# Surrogate-model predictions (not first-principles results)

* Ac₂BeGeO₆ (001) surface [P1̄]: ML-DFT-r2SCAN E_surf 0.93 J/m2
* Mn₄O₃S (112̄3) surface [R3m]: ML-DFT-r2SCAN E_surf 0.80 J/m2
* LaSmYAlO6 [Pc], (010) surface: ML-DFT-r2SCAN E_surf 1.37 J/m2
* Cs₃PtBr₅ (210) surface [P4/mbm]: ML-r2SCAN+rVV10 E_surf 0.23 J/m2
* Tl2MoSe4 [P21/c], (100) surface: ML-r2SCAN+rVV10 E_surf 0.21 J/m2
* Ca₂Sb₂Se₅ (001) surface [P2₁/c]: ML-r2SCAN+rVV10 E_surf 0.33 J/m2
* Zr₃NbMo₄P₈ (011̄1) surface [P3m1]: ML-DFT-r2SCAN E_surf 1.70 J/m2
* YTi₂ (331) surface [Fd3̄m]: ML-DFT-r2SCAN E_surf 1.43 J/m2
* AgGe₂BO₄ (110) surface [I4̄]: ML-DFT-r2SCAN E_surf 0.25 J/m2
* Zr₃Zn₃Al₂ (131) surface [Cmcm]: ML-DFT-r2SCAN E_surf 1.75 J/m2
* Pb₂BrCl₃ (201̄) surface [C2/m]: ML-r2SCAN+rVV10 E_surf 0.18 J/m2
* Ag₃Mg₂Sn (123̄2) surface [R32]: ML-DFT-r2SCAN E_surf 0.79 J/m2